Approximate values from a learned model for possibly hypothetical materials (not first-principles results).

ML-r2SCAN run on CaCu2As2 (P-62m) finished: V/N = 18.2 Å³/atom
ML-r2SCAN run on IrAg₂Sn₈ (P1̄) finished: V/N = 25.2 Å³/atom
ML-r2SCAN run on Ba2NaCuGe3Au (Cm) finished: V/N = 25.7 Å³/atom
ML-r2SCAN-L run on Li₄CN₃ (R3̄m) finished: V/N = 9.23 Å³/atom